| compound | symmetry | theory | shear sound velocity [km s⁻¹] |
|---|---|---|---|
| ScBCu | Amm2, No. 38 | ML-r2SCAN | 4.13 |
| Te2TaHg6 | C2/m, No. 12 | ML-r2SCAN+rVV10 | 0.960 |
| Rh2Fe3Ga3Sc8 | Pmmm, No. 47 | ML-r2SCAN | 2.83 |
| Ti8RuRh3 | P4/mmm | ML-r2SCAN | 3.55 |
| MnIr5Mg2B2 | P4/mbm, No. 127 | ML-r2SCAN | 2.87 |
| Y4ClSe2Sb | P2/m, No. 10 | ML-r2SCAN | 2.55 |
| Al3CoY3 | C2/m, No. 12 | ML-r2SCAN | 2.95 |
| CrHfF6 | P63/m | ML-r2SCAN+U | 1.97 |
| PbSrOS | P21/m, No. 11 | ML-r2SCAN | 1.62 |
| Cu4ScLa6O13 | P-6m2, No. 187 | ML-r2SCAN | 2.51 |
| Ni5CrSb | P4/mmm, No. 123 | ML-r2SCAN | 2.71 |
| LiY8Se4S3 | R-3m, No. 166 | ML-r2SCAN | 2.84 |
| IrTiCe3CaO9 | P-31c, No. 163 | ML-r2SCAN+U | 2.92 |
| Nb6WZr | Amm2, No. 38 | ML-r2SCAN | 1.87 |
| Sc7Pd4Y3 | C2/m, No. 12 | ML-r2SCAN | 1.91 |
| Ce4CaSrO8 | P21, No. 4 | ML-r2SCAN+U | 2.85 |
| Ta15ZnIn2Ru18 | Immm | ML-r2SCAN | 2.52 |
| Sn4MgPd | P4/mmm, No. 123 | ML-r2SCAN | 1.21 |
| Cu2FeV2La8 | P-1, No. 2 | ML-r2SCAN+U | 1.47 |
| GaGe3C2F4 | I4/mmm | ML-r2SCAN | 2.72 |
| In6Hf | Fm-3m, No. 225 | ML-r2SCAN | 1.63 |
| Na2Ag2UTe4 | R-3m | ML-r2SCAN+rVV10 | 1.48 |
| RaLaTb | P-62m, No. 189 | ML-r2SCAN | 1.29 |
| YMg6Fe9Rh5 | C2/m | ML-r2SCAN | 2.63 |
| Ru4WY3 | Pm, No. 6 | ML-r2SCAN | 2.31 |
| Pd4Bi16Ni12NbZr3 | Pmn21, No. 31 | ML-r2SCAN | 1.82 |
| Sn2In3IrSc3 | P-62m, No. 189 | ML-r2SCAN | 2.46 |
| MgV2O2F8 | P-1 | ML-r2SCAN+rVV10 | 2.30 |
| Y8PTe4Se3 | R-3m, No. 166 | ML-r2SCAN+rVV10 | 2.68 |
| cesium fluoborate | Pnma, No. 62 | ML-r2SCAN | 1.30 |
| GeRu5Si4 | P4/mmm | ML-r2SCAN | 3.35 |
| C6H8N2O6 | P-1, No. 2 | ML-r2SCAN+rVV10 | 2.38 |